SrCo(PO₄)₂ in R3̄; ML-hybrid DFT (HSE06); high-frequency dielectric constant 4.29
SrZn3O4 in P63mc; ML-DFT (r2SCAN); r2SCAN electronic dielectric constant 3.97